Surrogate-model predictions

Calculations on the Mn-S pair (Mn_i–S_N) in GaN (gallium(III) nitride) with ML-estimated HSE06 (remark: shallow levels aren't counted) yield a transition level above valence band (+1/0) of 3.2 eV. Calculations on the Ni-Zn pair (Ni_i–Zn_In) in InP (indium(III) phosphide) with ML-estimated HSE06 yield a binding energy (positive if they attract) (Zn_In(-1) + Ni_i(+2) → Zn_In–Ni_i(+1)) of 0.93 eV. With surrogate HSE06, we obtain for the S-P pair (S_O–P_Zn) in ZnO (zinc(II) oxide) (remark: shallow levels aren't counted) a transition level above valence band (+3/+1) of 1.6 eV. Calculations on diffusion of the Te_P-Va_P complex in GaP (gallium(III) phosphide) (+2 charge state) with ML-HSE06 yield a migration barrier of 3.02 eV.